Surrogate-model predictions

We ran ML-predicted r2SCAN+rVV10 on a CoGa(110)/PdGa(110) stack and found that its work of separation is 2.92 J/m². We ran ML-predicted r2SCAN+rVV10 on a Rh₂O₃(100)/CaWO₄(001) stack and found that its work of separation is 2 J/m².